# Approximate values from a learned model (not simulated directly)

| formula | symmetry | theory | result |
|---|---|---|---|
| InNbF6 | R-3m | ML-DFT (r2SCAN) | electron polaron binding 305 meV |
| rhombohedral Ca$_{2}$YAg$_{9}$ | R$\bar{3}$m, rhombohedral | ML-DFT (r2SCAN) | density 7.45 g/cm³ |
| monoclinic Sr$_{8}$NiAu$_{2}$ | C2/m, monoclinic | ML-DFT (r2SCAN) | absorption of a small sphere in water (400 to 700 nm) 52.6 μm²/μm³ |
| orthorhombic Ba$_{3}$Ir$_{2}$Ga$_{3}$ | Cmcm, orthorhombic | ML-DFT (r2SCAN) | volume 27.6 Å³/atom |